Output of a DFT surrogate for materials that may not exist (not first-principles results).

Calculations on non-crystalline 84ZnO-16SrO (mol%) with ML-r²SCAN+rVV10 (remark: a learned potential made the glass) yield a formation energy E_f of -1.77 eV atom⁻¹.

Calculations on non-crystalline Al25Ge25Se50 with ML-r²SCAN+D3 (remark: a learned potential made the glass) yield an energy of formation of -0.55 eV atom⁻¹.

With ML-r²SCAN+rVV10 with HSE06 band edges, we obtain for the interface between In(101) and SrMoO4(001) (scheelite structure) a Schottky barrier Φ_n of 0.75 eV.

With ML-r²SCAN+rVV10, we obtain for Rb8PaTe3H3I9 (Cm) an effective mass of a hole (m*_h) of 22.4 m₀.

With ML-HSE06, we obtain for an As-on-Ni antisite (As_{Ni}) in CsNiAsO4 (No. 148) (remark: further charges may be stable) a (0/−1) acceptor level above the valence band of 3.55 eV.

Calculations on Ba2TiOF6 (No. 9) with ML-r²SCAN+U (remark: without LO-TO splitting) yield a top zone-centre optical mode of 925 cm^-1.

With ML-r²SCAN+rVV10, we obtain for amorphous Bi67Ba33 oxide (remark: a learned potential made the glass) an E of 33.5 GPa.

Calculations on Co4IrPd4 (P63/mmc) with ML-r2SCAN yield a bulk modulus B of 202 GPa.

Calculations on Cl incorporated on the O sublattice (Cl_{O}) in MgZn7O8 (No. 8) (under the most favorable growth conditions for the defect) with ML-r²SCAN with HSE06 band edges (remark: further charges may be stable) yield a formation energy ΔE_f with the Fermi level at the center of the bandgap of -0.28 eV.

Calculations on the (0001) surface of Al2Hf3N4 (R-3m) with ML-r2SCAN yield a specific surface energy of 1.09 J/m².

Calculations on the (001) surface of Fe2CoNi (Pmmn) with ML-r²SCAN+rVV10 yield a work function of 4.81 eV.

Calculations on Bi3Zn2Nb3O14 (No. 166) with ML-HSE06 yield a predicted band gap of 3.30 eV.

Calculations on Ta2Mo5N8 (No. 157) with ML-r2SCAN yield a rigidity modulus of 217 GPa.

Calculations on FeAlP2O8 (No. 12) with ML-r²SCAN+U yield a predicted band gap of 2.46 eV.

Calculations on CdSn2As2 (No. 5) with ML-r²SCAN+rVV10 yield an E_f of -0.09 eV atom⁻¹.

Calculations on interstitial H in Bi2Si2O7 (C2/m) with an ML model of the study of a defect (r²SCAN, against HSE06's band edges, with one trapped carrier's self-interaction removed) (remark: further charges may be stable) yield a formation energy of the defect with the Fermi level at mid-gap, under growth conditions that favour it of 0.45 eV.